Predictions of a model fitted to DFT for possibly hypothetical materials (not calculations):

Formula	Symmetry	System	Method	Surface formation energy [J m⁻²]
Au3 Ga1 Mg1 (100)	No. 59	-	ML-DFT (r2SCAN)	0.8
Cu1 Si2 (105)	No. 139	-	ML-DFT (r2SCAN)	0.9
H6 Ra2 Ru1 (100)	No. 225	-	ML-DFT (r2SCAN)	0.5
Li2 Pd1 Sn1 (113)	No. 131	-	ML-DFT (r2SCAN)	0.8
Mg3Co2Cu3	P-62m	(21-30) surface	ML-DFT (r2SCAN)	1.3
Cu9 Nb3 Po1 Se14 (10-1)	No. 4	-	ML-r2SCAN+D4	0.4
Co4 Mg1 Zn8 (001)	No. 139	-	ML-DFT (r2SCAN)	1.4
Cu1 Se1 Te2 (112)	No. 115	-	ML-DFT (r2SCAN)	0.2
In1 Mg1 Mn6 (11-20)	No. 187	-	ML-DFT (r2SCAN)	1.3
Ba3 Na1 O6 Ta1 (01-12)	No. 167	-	ML-DFT (r2SCAN)	0.9
Ba4As2Se	Pnma	(100) surface	ML-DFT (r2SCAN)	0.5
Sc6CBi2	P-3m1	(10-12) surface	ML-DFT (r2SCAN)	1.0
Ca1 Ge2 Mn1 Pd1 (001)	No. 119	-	ML-DFT (r2SCAN)	1.2
Hf2 Pt6 Rh9 Sc6 (010)	No. 12	-	ML-DFT (r2SCAN)	2.1
Pd3 Rh1 (102)	No. 38	-	ML-DFT (r2SCAN)	1.8
Ag2 Ge1 S3 Te1 Zn1 (010)	No. 8	-	ML-DFT (r2SCAN)	0.4